zinc tungsten oxide (P2/c, monoclinic), hydrogen interstitial defect, under the most favorable growth conditions for the defect
functional: ML-r2SCAN with HSE06 band edges
remark: further charges may be stable
formation energy with Fermi level in mid gap: -0.22 eV

gallium monoarsenide (Pnnm, orthorhombic), gallium-on-arsenic antisite defect, under the most favorable growth conditions for the defect
functional: ML-r2SCAN with HSE06 band edges
remark: further charges may be stable
formation energy with Fermi level in mid gap: 1.17 eV